Estimated by a model fitted to DFT

1. film of AuSn4(010) [Ccce] on CrB(010) [Cmcm]: ML-estimated r2SCAN+rVV10 work of interfacial separation 3.1 J m-2
2. film of NbGa3(001) [I4/mmm] on LaCuOSe(102) [P4/nmm]: ML-estimated r2SCAN+rVV10 (remark: this method failed a lab check: work of separation) work of interfacial separation 1.2 J m-2
3. P63/mmc BN(0001) on R-3m Sb2Te3(0001): ML-estimated r2SCAN+rVV10 work of interfacial separation 0.3 J m-2
4. Cu(001)/Al2SiO5(101) stack: ML-estimated r2SCAN+rVV10 (remark: this method failed a lab check: a work of adhesion's change between two substrates) work of separation (WoS) 0.8 J m-2
5. film of CaAg(001) [Cmcm] on BaZnF4(110) [Cmc21]: ML-estimated r2SCAN+rVV10 (remark: this method failed a lab check: work of separation) work of interfacial separation 1.5 J m-2
6. Fm-3m LaBi(100) on Pm-3m YMg(111): ML-estimated r2SCAN+rVV10 work of interfacial separation 1.3 J m-2
7. film of HfO2(110) [Pca21] on CuBS2(101) [I-42d]: ML-estimated r2SCAN+rVV10 work of interfacial separation 1.2 J m-2
8. Pm-3m PrHg(111) on P6222 NbSi2(0001): ML-estimated r2SCAN+rVV10 work of interfacial separation 2.3 J m-2
9. P4/nmm TaMoN(001) on Fd-3m C(111): ML-estimated r2SCAN+rVV10 (remark: this method failed a lab check: work of separation) work of interfacial separation 3.7 J m-2
10. Ti(0001)/TaSi2(10−11) stack: ML-estimated r2SCAN+rVV10 (remark: this method has passed no lab check, and failed one on pairs that react) work of separation (WoS) 4.3 J m-2
11. Rh(111)/Ru-terminated RuSi(111) stack: ML-estimated r2SCAN+rVV10 (remark: this method has passed no lab check, and failed one on pairs that react) work of separation (WoS) 4 J m-2
12. film of Ba2Bi2O5(10-1) [P21/c] on LiI(111) [Fm-3m]: ML-estimated r2SCAN+rVV10 work of interfacial separation 0.8 J m-2
13. Im-3m Ra(100) on Pnma Co2Si(100): ML-estimated r2SCAN+rVV10 work of interfacial separation 1.9 J m-2
14. film of MgAu(100) [Pm-3m] on TiSi(210) [Pnma]: ML-estimated r2SCAN+rVV10 work of interfacial separation 2.1 J m-2
15. film of LaZn5(11-21) [P6/mmm] on Pt2Si(112) [I4/mmm]: ML-estimated r2SCAN+rVV10 work of interfacial separation 2.8 J m-2
16. Fm-3m CdO(100) on P-4m2 HgCdTe2(100) [zincblende (110)]: ML-estimated r2SCAN+rVV10 work of interfacial separation 0.5 J m-2
17. film of YH2(110) [Fm-3m] on PdTe(10-10) [P63/mmc]: ML-estimated r2SCAN+rVV10 work of interfacial separation 1.8 J m-2
18. film of SiC(100) [F-43m] on Cu2CdGeTe4(001) [I-42m]: ML-estimated r2SCAN+rVV10 work of interfacial separation 2.5 J m-2
19. P63mc ZnS(10-10) [4H polytype] on Pmn21 Cu2HgSiS4(010): ML-estimated r2SCAN+rVV10 work of interfacial separation 0.6 J m-2
20. CuPd(110) on SiC(110) (zinc blende structure): ML-estimated r2SCAN+rVV10 (remark: this method failed its lab check) work of separation (WoS) 3.3 J m-2
21. P-31m CdAs2O6(10-10) on I4/mmm SrO2(001): ML-estimated r2SCAN+rVV10 work of interfacial separation 0.9 J m-2
22. R-3c LaCuO3(11-20) on P-3m1 SrMg2N2(0001): ML-estimated r2SCAN+rVV10 (remark: this method failed a lab check: work of separation) work of interfacial separation 1.8 J m-2
23. P63/mmc Ti2AlN(10-10) on P63/mmc V2AlC(10-10): ML-estimated r2SCAN+rVV10 work of interfacial separation 4.7 J m-2
24. film of KMgH3(110) [Pm-3m] on BaTiO3(110) [P4mm]: ML-estimated r2SCAN+rVV10 work of interfacial separation 2.1 J m-2
25. film of SrMoO4(101) [I41/a] on SrWO4(112) [I41/a]: ML-estimated r2SCAN+rVV10 work of interfacial separation 0.7 J m-2
26. Cu(111) on BiOCl(001) (matlockite structure): ML-estimated r2SCAN+rVV10 (remark: this method failed a lab check: a work of adhesion's change between two substrates) work of separation (WoS) 0.4 J m-2
27. film of Lu(0001) [P63/mmc] on ZrRh3(111) [Pm-3m]: ML-estimated r2SCAN+rVV10 work of interfacial separation 4.2 J m-2
28. film of TaB2(10-12) [P6/mmm] on BaSiO3(001) [P212121]: ML-estimated r2SCAN+rVV10 (remark: this method failed a lab check: work of separation) work of interfacial separation 1.4 J m-2
29. film of LaH2(110) [Fm-3m] on KErTe2(10-14) [R-3m]: ML-estimated r2SCAN+rVV10 (remark: this method failed a lab check: work of separation) work of interfacial separation 0.9 J m-2
30. Fm-3m YP(100) on Fd-3m MgAl2O4(100): ML-estimated r2SCAN+rVV10 (remark: this method failed a lab check: work of separation) work of interfacial separation 1.9 J m-2
31. Fm-3m Ir(100) on R-3m Bi(01-12): ML-estimated r2SCAN+rVV10 work of interfacial separation 3 J m-2
32. film of YbIn(110) [Pm-3m] on La(0001) [P63/mmc]: ML-estimated r2SCAN+rVV10 work of interfacial separation 1.8 J m-2